Surrogate-model predictions

| formula | theory | remark | interfacial work of separation [J m⁻²] |
|---|---|---|---|
| P-3m1 SnS2 (0001) on top of I4/mmm Sr2ZnN2 (001) | estimated r²SCAN+rVV10 | - | 0.71 |
| P63/mmc Hf (0001) on top of Pnma LaRhO3 (110) | estimated r²SCAN+rVV10 | this method failed a lab check: work of separation | 5.5 |